| Crystal | Symmetry | System | Functional | Remark | Result |
|---|---|---|---|---|---|
| CsSmSiS4 | P212121 | Ca on Sm's site, in the growth that favours it most | ML-r²SCAN+rVV10 with HSE06 band edges | further charges may be stable | formation energy (EF = Eg/2) -0.04 eV |
| GaSe monolayer contacted by VS2 | - | - | ML-r²SCAN+rVV10 | - | unrelaxed separation energy per unit area 0.27 J/m^2 |
| strontium magnesium tantalum oxide glass (Mg/(Sr+Mg+Ta) = 0.36, Ta/(Sr+Mg+Ta) = 0.12) | - | - | ML-r²SCAN | a learned potential made the glass | estimated electronic gap counting tail states 3.45 eV |
| phosphorene monolayer contacted by AuIn2(111) | - | - | ML-r²SCAN+rVV10 with HSE06 band edges | this method failed a lab check | Schottky barrier to the conduction band 0.37 eV |
| Sc7GeN3O8 | Ima2 | - | ML-r²SCAN | without LO-TO splitting | highest-frequency Γ mode without LO–TO splitting 780 1/cm |
| NdOS | Cmce | pair of O_S and S_O antisite defects, charge: 0 | ML-r²SCAN | - | energy required to interchange two atoms on nearby lattice sites 3.55 eV |
| MnTaO4 | P21/c | - | ML-HSE | - | estimated band gap Eg 2.59 eV |
| MoNiBa2O6(110) surface | Fm-3m | - | ML-r²SCAN+rVV10 | - | IP 5.56 eV |
| Pd3Zr | Pmmn | - | ML-PBEsol+SOC | - | electron-phonon resistivity at 300 K 17.9 μΩ-cm |
| GeSb2Se4 | R3m | cobalt-on-antimony substitution, at the chemical potential limit most favorable to the defect | ML-r²SCAN with HSE06 band edges | further charges may be stable | formation energy (EF = Eg/2) 0.29 eV |
| Fe–W–Si–B glass (58 at.% Fe, 8 at.% W, 21 at.% Si and 13 at.% B) | - | - | ML-r²SCAN | a learned potential made the glass | formation energy E_f -0.02 eV/atom |
| BiOI monolayer contacted by Au(100) | - | - | ML-r²SCAN+rVV10 with HSE06 band edges | this method failed a lab check | Schottky barrier to the conduction band -0.31 eV |
| Ag2Al4Mg5Ge(100) surface | Immm | - | ML-r²SCAN | - | E_vac − EF 3.99 eV |
| Cu2KF5(33-1) surface | C2/c | - | ML-r²SCAN | - | IP 6.26 eV |
| ZnCu2GeTe2S2 | Pnma | - | ML-r²SCAN+rVV10 | - | r2SCAN-BTE orientationally averaged lattice thermal conductivity at 300 K in the isotopically pure limit 4.8 W m⁻¹ K⁻¹ |
| rock-salt aluminum nitride | - | carbon-on-nitrogen substitution | ML-r²SCAN with HSE06 band edges | further charges may be stable | (0/-1) CTL above the VBM 0.92 eV |
| crystalline MoAlC2 gate electrode on a-Al2O3, with 4.5 O/nm² at the interface | - | - | ML-r²SCAN | a learned potential made the glass | unrelaxed interfacial separation energy per unit area 2.42 J/m^2 |
| silicon aluminum titanium oxide glass (Al/(Si+Al+Ti) = 0.24, Ti/(Si+Al+Ti) = 0.07) | - | - | ML-r²SCAN+rVV10 | a learned potential made the glass | E 73 GPa |
| Ti3C2 | P-3m1 | neutral carbon-site vacancy, C-rich chemical potentials | ML-r²SCAN | - | defect formation energy 2.36 eV |
| Sc6WO12 | R-3 | Zr on Sc's site | ML-r²SCAN with HSE06 band edges | further charges may be stable | (+1/0) CTL above the VBM 3.67 eV |
| C13H10Cl2N2PtS | P-1 | - | ML-r²SCAN+rVV10 | - | modulus of rigidity (G) 5.4 GPa |
| Mg5Au | P-6m2 | (0001) surface | ML-RPBE | - | OH adsorption energy using the revised PBE functional of Hammer, Hansen and Nørskov -1.46 eV |
| Bi2Te3S12 | P-4 | - | ML-HSE | - | estimated band gap Eg 1.94 eV |
| MnSe | P63/mmc | - | ML-HSE | - | high-frequency relative permittivity 8.2 |
| Mn3TlZn9Pd3 | Cc | - | ML-r²SCAN | - | unscreened plasma frequency 3.26 eV |
| Ni16Y6Si7 | Fm-3m | - | ML-r²SCAN | without LO-TO splitting | highest-frequency Γ mode without LO–TO splitting 382 1/cm |
| CuCdLaRbAs2 | Pccm | - | ML-HSE | - | estimated band gap Eg 0.00 eV |
| PdBi2/c-BN(110) metal-semiconductor junction | - | - | ML-r²SCAN | - | interfacial energy σ 3.63 J/m^2 |
| Ga2PtS4 | P-3m1 | - | ML-r²SCAN+rVV10 | - | effective mass of a hole (m*h) 1.40 m0 |
| O2PtAg | Fm-3m | - | ML-r²SCAN | - | enthalpy of formation -0.30 eV/atom |
| SBr8 | P-1 | - | ML-HSE | - | estimated band gap Eg 2.37 eV |
| K2HfF6 | P321 | - | ML-r²SCAN | without LO-TO splitting | highest-frequency Γ mode without LO–TO splitting 567 1/cm |